compound & space group & system & method & conduction band minimum below the vacuum level [eV] \\
\hline
Mg1 O4 Ta2 & #58 & (010) face, from the bulk band edges & ML-DFT-r2SCAN & 0.87 \\
Ba1 O3 Sn1 & #74 & (110) face, from the bulk band edges & ML-DFT-r2SCAN & 4.66 \\
La1 O3 Sc1 & #62 & (100) face, from the bulk band edges & ML-DFT-r2SCAN & 1.61 \\
InFeP2 & I-42d & (110) surface, from the bulk band edges & ML-r²SCAN+rVV10 & 4.63 \\